# Values estimated by a neural network for possibly hypothetical materials (not first-principles results)

When glassy Ga33Ge10As41Te16 is calculated with ML-r²SCAN+D3 (remark: a learned potential made the glass), the formation energy is -0.20 eV per atom.
When a Vac_S center in monoclinic ordered NaYTe1.5S0.5 [C2, monoclinic] (in the growth that favours it most) is calculated with ML-r²SCAN+rVV10 with HSE06 band edges (remark: further charges may be stable), the energy of defect formation with the Fermi level at the gap centre is 0.69 eV.